According to ML-r2SCAN+U, Ba2TmCu3O6 [P4/mmm, no. 123] has a valence-band hole effective mass of 1.9 m0.
At the ML-r²SCAN level, Gd2ScFeCu3O8 [R-3m] shows a valence-band hole effective mass of 6 m0.
According to ML-r2SCAN+rVV10, CsNpBr6 [R-3m] has a valence-band hole effective mass of 4 m0.
At the ML-r2SCAN+rVV10 level, Sr16H19IO3 [P-1] shows a valence-band hole effective mass of 5 m0.
At the ML-r²SCAN level, NbBi6At3S6O31 [C2/m, no. 12] shows a valence-band hole effective mass of 6 m0.
According to ML-r2SCAN+U, CuBe2AlO4 [R-3m, no. 166] has a valence-band hole effective mass of 2.6 m0.
According to ML-r2SCAN+rVV10, Sb3AsS4Br3Cl [P1, no. 1] has a valence-band hole effective mass of 1.7 m0.
According to ML-r2SCAN+rVV10, Cs3BaGe2Br9 [P-3m1] has a valence-band hole effective mass of 0.5 m0.